{"formula": "single-layer MoSe2/PtTe interface", "xc": "ML-r²SCAN+rVV10", "unrelaxed work of separation [J/m²]": 0.33}
{"formula": "monolayer WSSe (S side down) on Ru(10-11)", "xc": "ML-r²SCAN+rVV10", "unrelaxed work of separation [J/m²]": 1.58}